Formula; Theory; VBO (CaCN2 relative to BeTe) [eV]
CaCN2(01-12) grown on BeTe(110); ML-r²SCAN+rVV10 with HSE06 band edges; -2.2